Machine-learning estimates for possibly hypothetical materials (not first-principles results).

compound & symmetry & case & functional & remark & result \\
\hline
a-Te42Ge26Se22Si10 & - & - & ML-r²SCAN+D3 & a learned potential made the glass & formation energy E_f -0.06 eV per atom \\
orthorhombic SrHg(CO3)2 & Pmc2_1 & native O interstitial & ML-r²SCAN with HSE06 band edges & further charges may be stable & (+/0) CTL above the VBM 0.78 eV \\